Values estimated by a neural network for materials that may not exist:

formula; symmetry; system; functional; remark; result
CrAl6; Cmcm; -; ML-r²SCAN; -; bulk modulus B 96 GPa
amorphous Ti41Zr38Hf21 oxide; -; -; ML-r2SCAN+rVV10; a learned potential made the glass; elastic modulus 135 GPa
NiSi2 on ZnO(0001); -; -; ML-r2SCAN with HSE06 band edges; this method failed a lab check; electron barrier height -0.6 eV
HgCdTe₂(100) (P4̄m2) [zincblende (110)] with an AgIn₅Se₈(001) (P4̄2m) overlayer; -; -; ML-r2SCAN+rVV10 with HSE06 band edges; -; valence band offset E_v(AgIn₅Se₈) − E_v(HgCdTe₂) -0.6 eV
a-Ge₃₄Se₅₂Te₁₄; -; -; ML-HSE; a learned potential made the glass; estimated band gap excluding tail states 1.9 eV
tin; I4₁/amd; dilute limit of Ag doping; ML-r²SCAN; -; solution energy relative to the elemental solute 0.4 eV
V₇S₁₅; P1̄; vanadium-on-sulfur antisite, defect formation energy minimized over growth conditions; ML-r2SCAN with HSE06 band edges; further charges may be stable; formation energy (E_F = E_g/2) 1.9 eV
ordered Zr₀.₉₃₇₅Ti₀.₀₆₂₅O₂(1̄ 1 1) slab; P1; -; ML-r²SCAN; -; specific surface energy 1.3 J/m^2
YPt₃Ga₄; P4/mmm; -; ML-r²SCAN; -; bulk modulus B 134 GPa
Ni₃MnO₅; C2/m; Ni–Mn antisite pair, charge: 0; ML-r²SCAN; -; antisite pair formation energy (nearby sites) 0.8 eV
LiHg₆₃; Fm3̄m; -; ML-r²SCAN; -; estimated electronic band gap 0.0 eV
SrBi2SnO6; P1; -; ML-r²SCAN; without LO-TO splitting; highest Γ-point phonon frequency 634 cm⁻¹